Approximate values from a learned model for materials that may not exist:

ML-r2SCAN+rVV10 run on Al7Te10 (R32) finished: SOC-corrected cohesive energy = 3.33 eV/atom
ML-DFT-r2SCAN run on Te2Ga2AlSb3 (Pmmm) finished: SOC-corrected cohesive energy = 2.85 eV/atom
ML-DFT-r2SCAN run on Zr4PtSi (P4/mcc, no. 124) finished: SOC-corrected cohesive energy = 6.14 eV/atom
ML-r2SCAN+rVV10 run on FrBiSiS4 (P2_1/c, no. 14) finished: SOC-corrected cohesive energy = 3.72 eV/atom